Predictions of a model fitted to DFT for known or invented materials

[ML-DFT-r2SCAN] Ba₂GeSi₃O₁₀ (P2₁), temperature: 300 K: median lifetime of heat-carrying phonons = 5 ps
[ML-r2SCAN+U] ZnCuSiGeTe₂O₁₂ (Cm), temperature: 300 K: median lifetime of heat-carrying phonons = 11 ps